Estimates only: a machine-learned model predicted what each named method would give, and no value below is a calculation or measurement. Some random noise has been added.

The surrogate r2SCAN prediction for the work of separation (relaxed separated slabs minus the joined interface, per unit area, with the impurity on its preferred side) of MgAl2O4(001) (spinel structure) covered first with Cl at 0.55 monolayer coverage and then with RuAl(110) (remark: not checked against measurements) is 0.2 J/m².
In the surrogate r2SCAN+rVV10 description of the interface between Os(0001) and fluorite-type PbF2(110) containing S at an areal density of 4.1 nm^-2 (remark: this method failed a lab check: a work of adhesion's change between two substrates), the relaxed work of adhesion is about 0.4 J/m2.
Surrogate r2SCAN predicts the minimum segregation energy (interface minus semiconductor interior, at the most favourable site) for B at an interstitial site at the junction of Ca and Si(001) (remark: an idealized interface) to be -3.2 eV.
The surrogate r2SCAN functional places the interfacial dopant segregation energy for the Mo interstitial at the boundary between SiGe(001) and a film of V3Ge (relaxed from COD 1538974) (remark: an idealized interface) at -2.2 eV.
Entry for the Cu(111)/AlF3(01-12) (rhombohedral trifluoride structure) interface after the addition of Cl at an areal density of 5.6 nm^-2 (remark: this method failed a lab check: a work of adhesion's change between two substrates): surrogate r2SCAN+rVV10 interfacial work of separation (both surfaces relaxed, impurity retained by the one that binds it more strongly) = 0.20 J/m².
System: a single Zn atom replacing Si at the buried interface of IrSn-covered Si(001) (remark: an idealized interface); functional: surrogate r2SCAN; solute segregation energy (energy with the dopant at its preferred interface site less that with it in the semiconductor): -2.16 eV.
For interstitial Ni held at a monovacancy with three S substituted in its first shell in Ge, the trapping energy (energy released when the neutral cluster binds one more neutral interstitial) expected from surrogate HSE06 is 1.72 eV.
Result for a single S atom replacing Si in the interfacial region of amorphous SiO1.22N0.52/SiGe(001) (remark: an idealized interface; a learned potential made the glass), surrogate r2SCAN level, energy of segregation (dopant at the optimal interface site minus dopant in the semiconductor): about -2.0 eV.
With exchange and correlation described by surrogate r2SCAN, the segregation energy (dopant energy at the best interface site minus that inside the semiconductor) for substitutional In at the interface of Si(001) with an overlayer of amorphous Hf0.5Zr0.5O1.45N0.36 (remark: an idealized interface; a learned potential made the glass) is about -0.6 eV.
Note on monolayer WS2 with substitutional As on the W site sitting right next to a single Sb atom replacing W (remark: all defects neutral): defect-pair binding energy with surrogate HSE06 is 1.3 eV.
The surrogate r2SCAN functional places the segregation energy (minimum dopant energy over interface sites minus its energy within the semiconductor) for one Te atom in place of a host Si atom sitting between the ZrGe2 film and the Si(001) surface (remark: an idealized interface) at -2.02 eV.
Based on surrogate HSE06, the binding energy (cost of moving the two defects far apart, all species neutral) for the nearest-neighbour configuration of an interstitial Mo atom and Cl substituting for N in GaN (P63mc) is estimated at about 0.82 eV.
With exchange and correlation described by surrogate r2SCAN, the segregation energy (dopant energy at the best interface site minus that inside the semiconductor) for an interface between RhO2 and Si(110) containing the S_Si substitutional defect (remark: an idealized interface) is -3.57 eV.
[surrogate r2SCAN+rVV10] The interfacial work of separation for the Au(001)/HfGeO4(001) (scheelite structure) stack with an amount of H equivalent to 1/2 ML between the layers (remark: this method failed a lab check: a work of adhesion's change between two substrates) is 0.4 J/m2.
With surrogate r2SCAN, the segregation energy (minimum dopant energy over interface sites minus its energy within the semiconductor) for Ga on a host lattice site at an interface site in the ScPd2Ga/Si(001) stack (remark: an idealized interface) is about -1.5 eV.
For the dopant segregation energy of one H atom in an interstitial position at the Si(110) face beneath a layer of Ru (hcp) (remark: an idealized interface), surrogate r2SCAN yields -0.9 eV.
The surrogate HSE06 association energy (energy released on pairing, with all species neutral) for the nearest-neighbour configuration of substitutional Sn on the Ge site and substitutional Fe in germanium is 0.0 eV.
Note on a single Cr interstitial at the boundary between SiGe(001) and a film of Ni2Si (Co2Si type) (remark: an idealized interface): interfacial segregation energy with surrogate r2SCAN is -1.91 eV.
